Values estimated by a neural network for materials that may not exist

Q: What does ML-r2SCAN with HSE06 band edges give for a Hf5Ge3 contact to H-terminated diamond(111) (remark: this method failed a lab check)?
A: The Schottky barrier to the conduction band is 4.79 eV.

Task: estimate the ML-r2SCAN with HSE06 band edges result for NbO on ZnO(10-10) (remark: this method failed a lab check).
Answer: Schottky barrier to the conduction band -0.04 eV

Q: What does ML-r2SCAN with HSE06 band edges give for a NbPd3 contact to F-terminated diamond(001) (remark: this method failed a lab check)?
A: The Schottky barrier to the conduction band is 0.99 eV.

Q: What does ML-r2SCAN with HSE06 band edges give for a WC contact to F-terminated diamond(001) (remark: this method failed a lab check)?
A: The Schottky barrier to the conduction band is 1.50 eV.

Task: estimate the ML-r2SCAN with HSE06 band edges result for a Zr5Si3 contact to 3C-SiC(001) (remark: this method failed a lab check).
Answer: Schottky barrier to the conduction band 0.42 eV

Q: What does ML-r2SCAN with HSE06 band edges give for an YGe contact to AlGaN2(10-10) (remark: this method failed a lab check)?
A: The Schottky barrier to the conduction band is 1.79 eV.

Task: estimate the ML-r2SCAN with HSE06 band edges result for a LaIr5 contact to ZnTe(001) (remark: this method failed a lab check).
Answer: Schottky barrier to the conduction band 0.96 eV

Task: estimate the ML-r2SCAN with HSE06 band edges result for a Ta3B4 contact to Cd2SeTe(001) (remark: this method failed a lab check).
Answer: Schottky barrier to the conduction band 0.04 eV

Task: estimate the ML-r2SCAN with HSE06 band edges result for a CuS2 contact to AlGaN2(10-10) (remark: this method failed a lab check).
Answer: Schottky barrier to the conduction band 1.95 eV

Q: What does ML-r2SCAN with HSE06 band edges give for VPt2 on Ge(111) (remark: this method failed a lab check)?
A: The Schottky barrier to the conduction band is 0.72 eV.

Q: What does ML-r2SCAN with HSE06 band edges give for a Sc5Sn3 contact to GaSb(001) (remark: this method failed a lab check)?
A: The Schottky barrier to the conduction band is 0.25 eV.

Q: What does ML-r2SCAN with HSE06 band edges give for CrB on α-Ga2O3(0001) (remark: this method failed a lab check)?
A: The Schottky barrier to the conduction band is 0.34 eV.

Q: What does ML-r2SCAN with HSE06 band edges give for a LaIr2 contact to CdSe(10-10) (remark: this method failed a lab check)?
A: The Schottky barrier to the conduction band is -0.33 eV.

Task: estimate the ML-r2SCAN with HSE06 band edges result for a PtAl2 contact to F-terminated diamond(110) (remark: this method failed a lab check).
Answer: Schottky barrier to the conduction band 0.68 eV

Q: What does ML-r2SCAN with HSE06 band edges give for a Sc3RuC4 contact to β-Ga2O3(100) (remark: this method failed a lab check)?
A: The Schottky barrier to the conduction band is 0.00 eV.

Q: What does ML-r2SCAN with HSE06 band edges give for MgAu on GaN(0001) (remark: this method failed a lab check)?
A: The Schottky barrier to the conduction band is 1.28 eV.

Task: estimate the ML-r2SCAN with HSE06 band edges result for a MoP contact to AlGaN2(10-10) (remark: this method failed a lab check).
Answer: Schottky barrier to the conduction band 1.42 eV

Q: What does ML-r2SCAN with HSE06 band edges give for ScIr on β-Ga2O3(100) (remark: this method failed a lab check)?
A: The Schottky barrier to the conduction band is 0.08 eV.

Q: What does ML-r2SCAN with HSE06 band edges give for a RhTe2 contact to BeTe(001) (remark: this method failed a lab check)?
A: The Schottky barrier to the conduction band is 2.25 eV.

Task: estimate the ML-r2SCAN with HSE06 band edges result for FeB4 on 3C-SiC(110) (remark: this method failed a lab check).
Answer: Schottky barrier to the conduction band 0.53 eV

Q: What does ML-r2SCAN with HSE06 band edges give for a MgIr2 contact to AlGaAs2(110) (remark: this method failed a lab check)?
A: The Schottky barrier to the conduction band is 0.83 eV.

Q: What does ML-r2SCAN with HSE06 band edges give for a NiB contact to Si(111), with N segregation (remark: this method failed a lab check)?
A: The Schottky barrier to the conduction band is 0.57 eV.

Q: What does ML-r2SCAN with HSE06 band edges give for a Sc3Si5 contact to ZnO(000-1) (remark: this method failed a lab check)?
A: The Schottky barrier to the conduction band is -0.17 eV.

Task: estimate the ML-r2SCAN with HSE06 band edges result for a TaGe2 contact to GaSb(001) (remark: this method failed a lab check).
Answer: Schottky barrier to the conduction band 0.40 eV

Q: What does ML-r2SCAN with HSE06 band edges give for a W2B contact to H-terminated diamond(001) (remark: this method failed a lab check)?
A: The Schottky barrier to the conduction band is 4.84 eV.

Task: estimate the ML-r2SCAN with HSE06 band edges result for a HfRu contact to Si(001), with N segregation (remark: this method failed a lab check).
Answer: Schottky barrier to the conduction band 0.40 eV

Q: What does ML-r2SCAN with HSE06 band edges give for a VH2 contact to AlGaN2(10-10) (remark: this method failed a lab check)?
A: The Schottky barrier to the conduction band is 1.63 eV.

Task: estimate the ML-r2SCAN with HSE06 band edges result for a VPd2 contact to SiGe(110) (remark: this method failed a lab check).
Answer: Schottky barrier to the conduction band 0.77 eV

Task: estimate the ML-r2SCAN with HSE06 band edges result for V3Ir on Ge(110) (remark: this method failed a lab check).
Answer: Schottky barrier to the conduction band 0.59 eV

Q: What does ML-r2SCAN with HSE06 band edges give for RhTe on Ge(111) (remark: this method failed a lab check)?
A: The Schottky barrier to the conduction band is 0.61 eV.

Q: What does ML-r2SCAN with HSE06 band edges give for VGe2 on CdZnTe2(001) (remark: this method failed a lab check)?
A: The Schottky barrier to the conduction band is 0.71 eV.

Q: What does ML-r2SCAN with HSE06 band edges give for a TiIr contact to InGaP2(110) (remark: this method failed a lab check)?
A: The Schottky barrier to the conduction band is 0.71 eV.